melt-quenched amorphous B–Al–Ge–O (22.4 at.% B, 9.7 at.% Al, 6.6 at.% Ge and 61.3 at.% O) / ML-r2SCAN+rVV10 (remark: a learned potential made the glass) / formation energy E_f: -2.50 eV/atom
melt-quenched amorphous Hf–P–O (17.1 at.% Hf, 14 at.% P and 69 at.% O) / ML-r2SCAN+rVV10 (remark: a learned potential made the glass) / formation energy E_f: -3.14 eV/atom
melt-quenched amorphous SnSiTe (atomic ratio Sn:Si:Te = 35:28:37) / ML-r2SCAN+rVV10 (remark: a learned potential made the glass) / formation energy E_f: 0.02 eV/atom
melt-quenched amorphous Sr–Zn–O (29.5 at.% Sr, 20.5 at.% Zn and 50 at.% O) / ML-r2SCAN+rVV10 (remark: a learned potential made the glass) / formation energy E_f: -2.40 eV/atom